Output of a DFT surrogate for materials that may not exist.

ML-r²SCAN+rVV10 run on Na7Pr7BeCdTe16 in R-3m, No. 166 finished: P-wave velocity VP = 3.30 km s⁻¹